Estimated by a model fitted to DFT

Calculations on vacancy-ordered double perovskite Cs2ZrCl6(111) with an AlB2-type ThNi2(0001) overlayer with estimated r2SCAN+rVV10 (remark: this method failed a lab check: work of separation) yield a work of separation of 0.49 J/m^2.

With estimated r2SCAN+rVV10, we obtain for tetragonal Nb5Ge3(211) with a fcc Pb(100) overlayer a work of separation of 1.91 J/m^2.